NaLi2Sc3Se6 in C2/m; ML-DFT-HSE06; estimated energy band gap: 2.03 eV
GaSnTe2 in Pmc21; ML-r²SCAN+rVV10; B0: 25.7 GPa
Ca4MgTe5 in Immm, (010) surface; ML-DFT-r2SCAN; IP: 4.90 eV
BaGeP2 in No. 1; ML-DFT-HSE06; estimated energy band gap: 1.28 eV
Ge2Ta7V2Si32C26 in P4/mmm; ML-DFT-PBEsol; E_f: -0.20 eV/atom
ZrH2Au in No. 139; ML-DFT-r2SCAN; shear modulus: 39.3 GPa
lanthanum hafnium niobium oxide (LaHfNbO5) in No. 61; ML-DFT-HSE06; estimated energy band gap: 2.03 eV
fcc Rh, dilute Mn impurity; ML-DFT-r2SCAN; dissolution energy from the elemental solute: -0.84 eV
MgTi2O2(PO4)2 in P21/c, Sc on Ti's site, in the growth that favours it most; ML-r²SCAN with HSE06 band edges (remark: further charges may be stable); midgap formation energy: 1.02 eV
CrLaO4Cl in No. 14; ML-r²SCAN+U (remark: without LO-TO splitting); highest phonon wavenumber at q = 0 (without LO–TO splitting): 1009 1/cm
Sr6Ge7S20 in No. 15; ML-r²SCAN+rVV10; hole eff. mass: 5.4 m0
C8H10Br2N6Zn in No. 2; ML-r²SCAN+rVV10 (remark: without LO-TO splitting); highest phonon wavenumber at q = 0 (without LO–TO splitting): 3428 1/cm
ordered MgBr0.5Cl1.5 in No. 166, H_i center; ML-r²SCAN+rVV10 with HSE06 band edges (remark: further charges may be stable); ε(+1/0) − Ev: 3.60 eV
PdAgNpHfF12 in No. 8, calculated at 300 K; ML-DFT-r2SCAN; monoisotopic lattice thermal conductivity: 0.86 W/m·K
tungsten silicide (W5Si4) in No. 92, (110)-oriented surface; an ML model of the study of adsorption in HSE06 (starting from r²SCAN's structures); HSE06 ΔE_ads(O): -1.11 eV
Y-Zr-Ti compound YZrTi in No. 216; ML-DFT-r2SCAN; estimated energy band gap: 0.00 eV
Cu(110) contact to ML ZrNCl; ML-r²SCAN+rVV10; work of adhesion W_adh for rigid separation: 0.51 J m⁻²
IrSi gate electrode on a-ZrO2, with 7 O/nm² at the interface; ML-DFT-r2SCAN (remark: a learned potential made the glass; this method failed a lab check); eWF: 4.47 eV
PtSn4/AlGaN2(000-1) Schottky junction; ML-r²SCAN with HSE06 band edges (remark: this method failed a lab check); Schottky barrier to the conduction band: 2.26 eV
ScRh3/ZnSe(001) Schottky junction; ML-r²SCAN with HSE06 band edges (remark: this method failed a lab check); Schottky barrier to the conduction band: 0.81 eV
sodium palladium antimonide (Na2PdSb) in No. 6, (001)-oriented surface; ML-r²SCAN+rVV10; vacuum work function: 2.41 eV
Sc-Al-Ga-Sn compound Sc10Al3Ga5Sn2 in No. 123; ML-DFT-r2SCAN; E_f: -0.59 eV/atom
Hf-Rh-Pt compound Hf5RhPt4 in No. 123; ML-DFT-r2SCAN; bare plasma frequency ωpl: 5.71 eV
ordered Ga0.875Al0.125N in No. 216, Vac_N^× center, N-rich limit; ML-r²SCAN+rVV10; ΔEf: 4.00 eV
Ta with Au in solid solution (750 K); ML-DFT-r2SCAN; ΔG_seg at grain boundaries: -0.53 eV
barium tin sulfide (Ba3SnS4) in No. 8, calculated at 300 K; ML-r²SCAN+rVV10; monoisotopic lattice thermal conductivity: 1.50 W/m·K
C14H12BIN2O2 in C2/m; ML-r²SCAN+rVV10; hole eff. mass: 6.2 m0
rubidium barium antimonide (RbBa3Sb3) in No. 163, (0001)-oriented surface; ML-DFT-r2SCAN; surface energy σ: 0.26 J m⁻²
yttrium palladium telluride (Y3PdTe2) in No. 12; ML-r²SCAN+rVV10; B0: 64 GPa
Sc-Ir-Zn compound Sc5Ir4Zn in No. 123; ML-DFT-r2SCAN; B0: 148 GPa
amorphous Ta35Sb29Al25Ti11 oxide; an ML model of a learned potential; specific mass: 5.05 g/cm^3
ZnCuAgGeTe4 in No. 82; ML-DFT-r2SCAN; shear modulus: 20.5 GPa